Within ML-DFT (r2SCAN), ScTaMn4 [I4mm] is found to have a plasma energy of 2.23 eV. Within ML-DFT (r2SCAN), AgCu3In [C2/m] is found to have a plasma energy of 7.26 eV. Sc2V4Au3C3 [C2/c] was studied in ML-DFT (r2SCAN), where its plasma energy equals 2.21 eV. TiBeSi [Pnma] was studied in ML-DFT (r2SCAN), where its plasma energy equals 2.24 eV.